# Values estimated by a neural network

SrZnSi (10-12) surface (#194); ML-DFT (r2SCAN); E_vac − EF: 3.35 eV
Sr4GaAl5MoO16 (112) surface (#119); ML-DFT (PBEsol); ionisation energy: 5.04 eV
Ra2FeSbS5 (#62); ML-r²SCAN+rVV10, with PBEsol+U's ε∞; static dielectric constant: 13.8
BaPtV2O8 (#12); ML-DFT (r2SCAN); static dielectric constant: 11.1
AlIn2Ga3Ag6Se12 (#15); ML-r²SCAN+rVV10 (remark: without LO-TO splitting); highest optical phonon frequency at Γ: 347 cm-1
W2O3(VO4)2 (#62), O self-interstitial (O_i); ML-hybrid DFT (HSE06) (remark: further charges may be stable); ε(+/0) − Ev: 1.86 eV
SrAl2S4 (Cccm); ML-r²SCAN and HSE06; ion-clamped dielectric constant: 4.13
two-layer BiS; ML-r²SCAN+rVV10 (remark: this method failed a lab check); W_sep: 0.358 J m-2
non-crystalline Te19.2In17O63.8; ML-r²SCAN+rVV10 (remark: a learned potential made the glass); energy of formation from the elements: -1.47 eV per atom
Fddd TiGe2(001) on F-43m LiZnN(110); ML-r²SCAN+rVV10 with HSE06 band edges (remark: this method failed a lab check); Schottky barrier Φn: 0.31 eV
a-Si0.9Al0.1O1.19N0.51 on GaSb; ML-r²SCAN with hybrid band edges (remark: a learned potential made the glass; this method failed a lab check); conduction-band offset ΔEc (Si0.9Al0.1O1.19N0.51 relative to GaSb): 3.41 eV
Ba0.5Pb0.5SnSe3/Ba0.5Pb0.5ZrO3 on KNbO3(001); an ML model of a dielectric-dependent hybrid+SOC (remark: this method failed a lab check); valence band step from Ba0.5Pb0.5ZrO3 to Ba0.5Pb0.5SnSe3: -0.28 eV